Machine-learning estimates for materials that may not exist

crystal & space group & theory & predicted band gap [eV] \\
\hline
Sr2AlMo6C2N9 & R3m & ML-r2SCAN & 0.00 \\
AgSbS2 & R-3m & ML-r²SCAN+rVV10 & 0.25 \\